ML estimates for possibly hypothetical materials (not first-principles results)

amorphous P0.7B0.3O2.2 on top of GaN by ML-r2SCAN with hybrid band edges (remark: a learned potential made the glass; this method failed a lab check) -> electron barrier 4.90 eV
Fr8Cs4Mg6Ni3H30 (P-1) by ML-HSE06 -> predicted band gap 2.88 eV
Ga2VSe4 (P-3m1), Se interstitial (Se_{i}) by ML-r2SCAN+rVV10 with HSE06 band edges (remark: further charges may be stable) -> transition level above valence band (+1/0) 0.38 eV
amorphous Zr0.7Sc0.3Ox by ML-r²SCAN (remark: a learned potential made the glass) -> static dielectric constant 23.3
Sr2La3Zn (P63/mmc) by ML-r²SCAN -> plasma frequency 1.96 eV
K3Mo4O12 (P2) by ML-HSE06 -> predicted band gap 0.06 eV
PrY6Al3Co17Cu15 (Cmme) by ML-r²SCAN -> phonon-limited resistivity at 300 K 38.8 μΩ cm
δ-Ni2Si(100) on top of monoclinic ZrO2(110) by ML-r2SCAN+rVV10 with HSE06 band edges (remark: this method failed a lab check) -> electron barrier 1.63 eV
interface between YAu and InAs(100) by ML-r²SCAN -> interface energy -0.55 J/m²
Pt7Cu (Fm-3m) by ML-r²SCAN -> formation energy -0.08 eV/atom
Sr2PtGe (P2_1/m) by ML-r2SCAN+rVV10 -> bulk modulus 47.0 GPa
Cr (Im-3m), Co as a dilute alloying solute by ML-r²SCAN -> heat of solution from its element 0.55 eV
ScLa9N9 (-121) surface (P-1) by ML-PBEsol -> surface energy 0.76 J/m2
Rb4Na2PdGe2S8 (P-1) by ML-HSE06 -> predicted band gap 2.99 eV
Cu3PtTe4 (I-42m) by ML-r²SCAN -> phonon-limited resistivity at 300 K 43.0 μΩ cm
La2Zr6AgPd2 (P4_2/mnm) by ML-r²SCAN -> bulk modulus 84 GPa
Ce3Al27Ni6Ru (Immm) by ML-r²SCAN -> bulk modulus 109 GPa
RbSeO3F (Pnma) by ML-r²SCAN -> hole mass 14.6 m_e
Ca4Mg2Ni3 (Pnc2) by ML-r2SCAN+rVV10 -> plasma frequency 3.05 eV
film of tetragonal ThOSe(001) on rhombohedral Bi2Te2Se(0001) by ML-r2SCAN+rVV10 with HSE06 band edges -> valence offset (film less substrate) -0.74 eV
Si2NiPd2Rh2Au (Pnma) by ML-r²SCAN -> plasma frequency 3.22 eV
amorphous Sn86In8Mg6 oxide by ML-r2SCAN+rVV10 (remark: a learned potential made the glass) -> formation energy -1.79 eV/atom
rhombohedral Bi(01-12) grown on rhombohedral Y6WO12(10-11) by ML-r2SCAN+rVV10 (remark: this method failed a lab check) -> work of separation 0.58 J/m²
PuI3 (P-1) by ML-r2SCAN+U+rVV10 and HSE06 -> static dielectric constant 8.5